ML estimates for materials that may not exist (not simulated directly).

O6Rb2UZr (space group Fm-3m, #225) / ML-r²SCAN shifted to the HSE06 gap + spin-orbit coupling / RI at 589 nm 2.11
AsLi6S6Sb (space group R3, #146) / ML-r²SCAN shifted to the HSE06 gap / RI at 589 nm 2.35
C6H6O4S2 (space group P2_1/c, #14) / ML-r²SCAN+rVV10 shifted to the HSE06 gap / RI at 589 nm 1.89
NaTbTeS (space group R3m) / ML-r²SCAN shifted to the HSE06 gap / RI at 589 nm 2.71
BaMo2O18Se2Si2W (space group P-1, #2) / ML-r²SCAN+rVV10 shifted to the HSE06 gap / RI at 589 nm 2.05
Tl2RbSbI6 (space group P21/c) / ML-r²SCAN+rVV10 shifted to the HSE06 gap / RI at 589 nm 2.58
Ga3Ir5P2Te5 (space group P2_1/c, #14) / ML-r²SCAN shifted to the HSE06 gap / RI at 589 nm 4.70
NaO8RuS2 (space group P3m1, #156) / ML-r²SCAN shifted to the HSE06 gap / RI at 589 nm 1.86
BiGaS4Sn (space group Cm, #8) / ML-r²SCAN shifted to the HSE06 gap / RI at 589 nm 3.53
PrHf2RuO8 (space group I41/amd) / ML-r²SCAN shifted to the HSE06 gap / RI at 589 nm 2.68
Cr3GaS8Ti (space group R3m, #160) / ML-r²SCAN shifted to the HSE06 gap / RI at 589 nm 3.55
Ba3Se2O9 (space group R-3c) / ML-r²SCAN shifted to the HSE06 gap / RI at 589 nm 1.86
Cl6CrF4Li3Mn2 (space group P-1, #2) / ML-r²SCAN+U shifted to the HSE06 gap / RI at 589 nm 1.69
TlTm2Cu3Se5 (space group Cmcm) / ML-r²SCAN shifted to the HSE06 gap / RI at 589 nm 3.30
As3Be4Rb (space group P4/mmm, #123) / ML-r²SCAN shifted to the HSE06 gap / RI at 589 nm 3.09
HKO4S (space group P2_1/c, #14) / ML-r²SCAN shifted to the HSE06 gap / RI at 589 nm 1.51
K5Se2I (space group I4/mcm) / ML-r²SCAN+rVV10 shifted to the HSE06 gap / RI at 589 nm 1.94
CsKTe (space group P4/nmm, #129) / ML-r²SCAN+rVV10 shifted to the HSE06 gap / RI at 589 nm 2.07
AsBaMgSbSr (space group Cmc2_1, #36) / ML-r²SCAN+rVV10 shifted to the HSE06 gap / RI at 589 nm 3.56
K2Li3NaO9Ru2Ti (space group P2, #3) / ML-r²SCAN+U shifted to the HSE06 gap / RI at 589 nm 2.45
Ba8Sb3NCl4 (space group R-3m) / ML-r²SCAN+rVV10 shifted to the HSE06 gap / RI at 589 nm 2.99
Br4HInK2 (space group P4/mmm, #123) / ML-r²SCAN+rVV10 shifted to the HSE06 gap / RI at 589 nm 1.86
Ge8H22N8NiO10 (space group P-1, #2) / ML-r²SCAN+rVV10 shifted to the HSE06 gap / RI at 589 nm 1.72
K2O7PbSn2 (space group Imm2, #44) / ML-r²SCAN shifted to the HSE06 gap / RI at 589 nm 1.96